The numbers that follow are not calculations or measurements: all are machine-learned estimates of what the specified method would give. Some random noise has been added.

The ML-predicted r2SCAN+rVV10 work of adhesion (energy per area to part the interface into relaxed surfaces, leaving the impurity where the energy is lower) for the Pt(001)/SrMoO4(112) (scheelite structure) junction incorporating 8.4 atoms of Cl per square nanometre (remark: this method failed a lab check: a work of adhesion's change between two substrates) is 0.4 J/m2.
The predicted interfacial segregation energy (energy at the preferred interface site, taking the semiconductor interior as zero) for interstitial Zn sitting between the NiSi (MnP type) film and the SiGe(110) surface (remark: an idealized interface), using ML-predicted r2SCAN, is -1.65 eV.
For wurtzite ZnO containing the Bi-on-O substitution and interstitial vanadium as nearest neighbours, the ML-predicted HSE06 neutral-state binding energy is 2.3 eV.
With exchange and correlation described by ML-predicted HSE06, the pair binding energy for one Ge atom in place of a host W atom paired with an interstitial Ta atom at nearest-neighbour distance in bulk 2H-WS2 (remark: all defects neutral) is 2.39 eV.
In the case of a defect pair in silicon with an extra O atom between lattice sites next to a single Ag atom replacing Si, the neutral-pair binding energy from ML-predicted HSE06 is 0.71 eV.
This section concerns Ta at an interstitial site and one Pt atom in place of a host Ge atom side by side in Ge (Fd-3m), whose pair binding strength (energy by which the neutral pair lies below its separate neutral constituents) in ML-predicted HSE06 is 1.7 eV.
Checked the ML-predicted HSE06 pairing energy (isolated neutral defects minus neutral pair, positive if bound) for a vacant S site immediately neighbouring Au at an interstitial site in zinc-blende ZnS and got 4.7 eV.
